Predictions of a model fitted to DFT for real and hypothetical materials:

amorphous (Y₂O₃)₀.₃₄₈(SiO₂)₀.₄₀₆(Al₂O₃)₀.₁₀₁(MgO)₀.₁₄₅ by ML-r2SCAN with HSE06's shift (remark: a learned potential made the glass; this method failed a lab check) -> estimated optical band gap (Tauc) 6.0 eV
Cd6SiSn2Ge3N12 (Pmn21), (010) surface by ML-r²SCAN -> ionization potential 4.8 eV
SnSrMgGeN₄ (Pc) by ML-r²SCAN -> bulk modulus 122 GPa
a-ErScO₃–4H-SiC interface by ML-r2SCAN with hybrid band edges (remark: a learned potential made the glass; this method failed a lab check; 4f levels left out) -> conduction band offset (ErScO₃ relative to 4H-SiC) 0.3 eV
crystalline NbTcN₂ on an a-HfO₂ substrate by ML-r²SCAN (remark: a learned potential made the glass) -> unrelaxed W_sep 2.3 J/m2
amorphous (Al₂O₃)₀.₂₈₃(HfO₂)₀.₃₃₃(Lu₂O₃)₀.₁₆₇(SiO₂)₀.₂₁₇ by ML-r2SCAN+rVV10 (remark: a learned potential made the glass) -> modulus of elasticity in tension 124 GPa
FeGeS₂ (P3̄m1) by ML-HSE06+D3 -> estimated bandgap 0.2 eV
amorphous (Al₂O₃)₀.₄₂₉(SiO₂)₀.₄₁₄(TiO₂)₀.₁₅₇ by ML-r²SCAN (remark: a learned potential made the glass) -> static k value 8